| compound | space group | system | functional | remark | result |
|---|---|---|---|---|---|
| C₂H₅N₁₁O₂ | P-1, no. 2 | - | ML-r2SCAN+rVV10 | - | effective mass of electrons 12.5 m₀ |
| ordered Ba₀.₅Sr₀.₅F₂ | Im-3m, no. 229 | - | ML-DFT (r2SCAN) | - | static dielectric constant κ 7.7 |
| P21/c MoO2(010) on R-3m RbNdSe2(10-14) | - | - | ML-r2SCAN+rVV10 with HSE06 band edges | this method failed a lab check; 4f levels left out | electron Schottky barrier 2.00 eV |
| strontium titanium oxide glass (Sr₀.₉₁Ti₀.₀₉O₁.₀₉) | - | - | ML-r2SCAN+rVV10 | a learned potential made the glass | density 4.36 g/cc |
| YAlₓSc₁₋ₓO₃ (x = 0.5)/SrSnO₃ heterojunction, (001) orientation, at the in-plane lattice constant of BaSnO₃ | - | - | an ML model of a dielectric-dependent hybrid+SOC | this method failed a lab check | VBO (first layer − the second layer) 0.62 eV |
| Al2Te3 | Cc | Al on Te's site | ML-hybrid DFT (HSE06) | further charges may be stable | (1+/0) defect level above the top of the valence band 0.97 eV |
| glassy Co-Zr-Fe-Ta (15 at.% Zr, 11 at.% Fe and 5 at.% Ta, balance Co) | - | - | ML-DFT (r2SCAN) | a learned potential made the glass | ΔEf -0.01 eV per atom |
| Y₃CO(1 1 1) | C2/m, no. 12 | - | ML-DFT (r2SCAN) | - | electron work function 2.76 eV |
| alpha-aluminum arsenate | - | Cu at the Al position, under the most favorable growth conditions for the defect | ML-r2SCAN with HSE06 band edges | further charges may be stable | defect formation energy with EF halfway between the VBM and CBM 1.71 eV |
| lithium nickel chromium oxide LiNi₄CrO₆ | C2/m, no. 12 | Ni–Cr antisite pair, charge: 0 | ML-r2SCAN+U | - | formation energy of a close antisite pair 0.56 eV |
| amorphous Al58Ca33Si9 oxide | - | - | ML-r2SCAN with HSE06's shift | a learned potential made the glass; this method failed a lab check | predicted optical gap E_opt from Tauc extrapolation 5.62 eV |
| Mg₂Cr₂In₂Ni₃GeO₁₄ | R3, no. 146 | - | ML-r2SCAN+U+rVV10 | - | modulus of rigidity (G) 86 GPa |
| gold gallium oxide Au₃GaO₄ | Cmmm, no. 65 | neutral O vacancy, at the O-rich extreme | ML-DFT (r2SCAN) | - | formation energy 2.07 eV |
| Zn0.875Cd0.125Se0.1875Te0.8125/InP0.0625Sb0.9375 on InP(001) | - | - | ML-HSE06+SOC | this method failed a lab check | VBO (first layer − the second layer) -1.11 eV |
| Hg(PF₆)₂ | Cc, no. 9 | - | ML-r2SCAN+rVV10 | - | modulus of rigidity (G) 6.5 GPa |
| WNi₄/Si (111) Schottky contact | - | - | ML-r2SCAN with HSE06 band edges | this method failed a lab check | electron Schottky barrier 0.57 eV |
| Se-Si-Ga glass (16 at.% Si and 10 at.% Ga, balance Se) | - | - | ML-r2SCAN+D3 | a learned potential made the glass | predicted energy gap excluding band tails 1.69 eV |
| LiAlSi₂As₄ | I-4, no. 82 | Mg at the Li position | an ML model of the study of a defect (r2SCAN, against HSE06's band edges) | further charges may be stable | defect formation energy for a midgap Fermi level, minimized over the allowed atomic chemical potentials 0.32 eV |
| O2Se3As | Pc | - | ML-r2SCAN+rVV10 | - | average lattice thermal conductivity κL at 300 K without isotope scattering (Boltzmann transport equation, r2SCAN) 0.75 W/mK |
| MgB4O7 | C2/c | (010) surface, from the bulk band edges | ML-hybrid DFT (HSE06) | - | ionisation energy 8.54 eV |
| LiMn2Pt | Fm-3m | (331) surface | ML-DFT (r2SCAN) | - | electron work function 3.63 eV |
| Ca2Zn9B6S20 | P-1 | S on B's site | ML-hybrid DFT (HSE06) | further charges may be stable | (0/1-) defect level above the top of the valence band 1.46 eV |
| FePt (100) (P4/mmm) deposited on Ag₂BaS₂ (0001) (P-3m1) | - | - | ML-r2SCAN+rVV10 with HSE06 band edges | this method failed a lab check | electron Schottky barrier 0.23 eV |
| LiF (100) (Fm-3m)/Mg₃P₂ (110) (Ia-3) interface | - | - | ML-r2SCAN+rVV10 | this method failed a lab check | ideal work of separation 0.48 J m⁻² |